Estimates for ideal, clean interfaces

Calculations on Pm-3m RuAl(100) on Pm-3m TbHg(100) with ML-predicted r2SCAN+rVV10 yield a work per unit area to separate the interface into two free surfaces of 4.5 J/m2.

With ML-predicted r2SCAN+rVV10, we obtain for Cmc21 BaMgF4(010) on Fm-3m CsF(100) a work per unit area to separate the interface into two free surfaces of 0.5 J/m2.